Machine-learning estimates, not calculations

At the ML-predicted r2SCAN+rVV10 level, cubic MgAu(110) on hexagonal LaZn5(11-21) shows a work per unit area to separate the interface into two free surfaces of 1.97 J/m2.
According to ML-predicted r2SCAN+rVV10, hexagonal Ti2InN(0001) on chalcopyrite CaGeN2(110) (remark: this method failed a lab check: work of separation) has a work per unit area to separate the interface into two free surfaces of 3.11 J/m2.
At the ML-predicted r2SCAN+rVV10 level, C2/m TaAs2(10-1) on Pm-3n V3Sb(111) shows a work per unit area to separate the interface into two free surfaces of 3.05 J/m2.
At the ML-predicted r2SCAN+rVV10 level, full-Heusler Co2FeSi(111) on orthorhombic ScAlN2(110) [wurtzite (10-10)] (remark: this method failed a lab check: work of separation) shows a work per unit area to separate the interface into two free surfaces of 2.69 J/m2.
According to ML-predicted r2SCAN+rVV10, Pnma MoO3(100) on Fm-3m GeTe(100) has a work per unit area to separate the interface into two free surfaces of 0.36 J/m2.
At the ML-predicted r2SCAN+rVV10 level, cubic Ti2C(111) on hexagonal Tm(0001) shows a work per unit area to separate the interface into two free surfaces of 3.63 J/m2.
According to ML-predicted r2SCAN+rVV10, the La(111)–LaScO3(001) (orthorhombic perovskite type) interface (remark: this method failed a lab check: a work of adhesion's change between two substrates) has a reversible work per unit area to separate the interface into two free surfaces of 1.45 J/m2.
At the ML-predicted r2SCAN+rVV10 level, P63/mmc Be(0001) on Pnnm InS(101) (remark: this method failed a lab check: work of separation) shows a work per unit area to separate the interface into two free surfaces of 1.05 J/m2.
At the ML-predicted r2SCAN+rVV10 level, Pm-3m TmAu(100) on P21 HfZrO4(001) [ferroelectric hafnia (100)] (remark: this method failed a lab check: work of separation) shows a work per unit area to separate the interface into two free surfaces of 2.69 J/m2.
At the ML-predicted r2SCAN+rVV10 level, hexagonal MgTe(10-10) on tetragonal CaMoO4(112) shows a work per unit area to separate the interface into two free surfaces of 0.84 J/m2.
According to ML-predicted r2SCAN+rVV10, orthorhombic YGe3(001) on AlB2-type ThNi2(10-11) has a work per unit area to separate the interface into two free surfaces of 2.78 J/m2.
According to ML-predicted r2SCAN+rVV10, B2 PrHg(110) on hexagonal MoN(10-10) has a work per unit area to separate the interface into two free surfaces of 2.85 J/m2.
According to ML-predicted r2SCAN+rVV10, I-42d CuAlS2(110) on Pm-3m CsAu(110) has a work per unit area to separate the interface into two free surfaces of 0.79 J/m2.
According to ML-predicted r2SCAN+rVV10, cubic LuPd(110) on hexagonal NbAu2(10-11) has a work per unit area to separate the interface into two free surfaces of 3.3 J/m2.
According to ML-predicted r2SCAN+rVV10, Fm-3m Cu(110) on P4/mbm V3B2(110) has a work per unit area to separate the interface into two free surfaces of 4.41 J/m2.
According to ML-predicted r2SCAN+rVV10, tetragonal Mo5Si3(101) on cubic Rb2S(111) (remark: this method failed a lab check: work of separation) has a work per unit area to separate the interface into two free surfaces of 0.99 J/m2.
According to ML-predicted r2SCAN+rVV10, cuprite Cu2O(110) on cubic C(110) has a work per unit area to separate the interface into two free surfaces of 2.72 J/m2.
According to ML-predicted r2SCAN+rVV10, hexagonal Ti3Se4(10-10) on B2 SmRh(110) has a work per unit area to separate the interface into two free surfaces of 2.01 J/m2.
At the ML-predicted r2SCAN+rVV10 level, the Tl(0001)–OsB2(210) (ruthenium diboride type) interface (remark: this method has passed no lab check, and failed one on pairs that react) shows a reversible work per unit area to separate the interface into two free surfaces of 1.56 J/m2.
At the ML-predicted r2SCAN+rVV10 level, tetragonal Sr2Nb5O9(001) on rutile-type IrO2(100) shows a work per unit area to separate the interface into two free surfaces of 2.52 J/m2.
According to ML-predicted r2SCAN+rVV10, tetragonal Sn(110) on orthorhombic SrN6(011) (remark: this method failed a lab check: work of separation) has a work per unit area to separate the interface into two free surfaces of 0.3 J/m2.
According to ML-predicted r2SCAN+rVV10, L12 Ni3Si(100) on tetragonal Fe2B(101) has a work per unit area to separate the interface into two free surfaces of 4.71 J/m2.
According to ML-predicted r2SCAN+rVV10, B2 NdHg(111) on monoclinic TaAs2(20-1) has a work per unit area to separate the interface into two free surfaces of 2.21 J/m2.
At the ML-predicted r2SCAN+rVV10 level, cubic LaMg2(111) on trigonal HfS2(0001) (remark: this method failed a lab check: work of separation) shows a work per unit area to separate the interface into two free surfaces of 1.61 J/m2.